Estimated by a model fitted to DFT

| crystal | method | remark | result |
|---|---|---|---|
| Pnma Ni2Ge(101) on P4/mmm FeNi(101) | estimated r2SCAN+rVV10 | - | work of interfacial separation 3.71 J/m2 |
| α-Ti3SiC2(0001)/cubic NbN(100) | estimated r2SCAN+rVV10 | - | work of interfacial separation 3.52 J/m2 |
| P4/nmm NdSF(001) on C2/m ZnV2O6(001) | estimated r2SCAN+rVV10 | - | work of interfacial separation 0.61 J/m2 |
| bct In(110)/hexagonal Tm(10-10) | estimated r2SCAN+rVV10 | - | work of interfacial separation 2.48 J/m2 |
| L12 NbRh3(111)/cubic Ca(110) | estimated r2SCAN+rVV10 | - | work of interfacial separation 2.64 J/m2 |
| I4/mcm Zr2Ni(101) on I4/mmm Ba4Sb2O(001) | estimated r2SCAN+rVV10 | this method failed a lab check: work of separation | work of interfacial separation 1.36 J/m2 |
| Fd-3m ZnFe2O4(111) on Cmc21 Ge2ON2(100) | estimated r2SCAN+rVV10 | - | work of interfacial separation 2.52 J/m2 |
| P63/mmc WB2(0001) on P63mc CdS(10-10) | estimated r2SCAN+rVV10 | this method failed a lab check: work of separation | work of interfacial separation 2.47 J/m2 |
| pyrite-type PdAs2(111)/trigonal Ag2BaS2(0001) | estimated r2SCAN+rVV10 | this method failed a lab check: work of separation | work of interfacial separation 1.19 J/m2 |
| Nb(110) on NbC(110) (rock salt structure) | estimated r2SCAN+rVV10 | this method has passed no lab check, and failed one on pairs that react | work of separation (WoS) 5 J/m2 |
| Pm-3n V3Ge(111) on Pm-3m TbZn(111) | estimated r2SCAN+rVV10 | - | work of interfacial separation 3.32 J/m2 |
| hexagonal ZrB2(10-11)/cubic Laves phase NdMg2(100) | estimated r2SCAN+rVV10 | - | work of interfacial separation 2.54 J/m2 |
| Fm-3m ThGe(100) on I4/mcm V5Si3(100) | estimated r2SCAN+rVV10 | - | work of interfacial separation 3.03 J/m2 |
| orthorhombic Ir3Si4(100)/tetragonal BaTe2(101) | estimated r2SCAN+rVV10 | this method failed a lab check: work of separation | work of interfacial separation 1.56 J/m2 |
| P21212 Pd7Se4(100) on Fm-3m ThN(100) | estimated r2SCAN+rVV10 | - | work of interfacial separation 2.86 J/m2 |
| Al3Sc(111) on SrO(110) (rock salt structure) | estimated r2SCAN+rVV10 | this method failed a lab check: a work of adhesion's change between two substrates | work of separation (WoS) 1.68 J/m2 |